compound  space group  functional  mean-field transition temperature T_MF [K]
orthorhombic TaCrCo  Amm2  ML-r²SCAN  605